Estimates from a network trained on simulations.

ML-r²SCAN+U run on SrNbTl3O8 (Pm) finished: elastic modulus c12 = 89 GPa